Estimates for ideal, clean interfaces

compound  theory  remark  W_sep [J m-2]
Pm-3m RuAl(100)/Fm-3m Co2MnSi(111) interface  surrogate r²SCAN+rVV10  -  5.34
Pm-3m Ti3AlC(100)/Pnma GaO2H(100) interface  surrogate r²SCAN+rVV10  this method failed a lab check: work of separation  1.44
Im-3m Mo(111)/R-3m KHoS2(10-11) interface  surrogate r²SCAN+rVV10  this method failed a lab check: work of separation  1.5
P63/mmc Tm(0001)/P42/mnm IrO2(110) interface  surrogate r²SCAN+rVV10  -  6.28
R-3 CaSnO3(01-12)/F-43m CdS(110) interface  surrogate r²SCAN+rVV10  -  0.71
P-6m2 WC(10-10)/Pnma FeB(001) interface  surrogate r²SCAN+rVV10  -  4.32
Fm-3m LaH2(111) on P63/m Nb3Se4(10-10)  surrogate r²SCAN+rVV10  -  1.45
Fm-3m Tl2PtCl6(100)/P2/c MgWO4(110) interface  surrogate r²SCAN+rVV10  -  0.2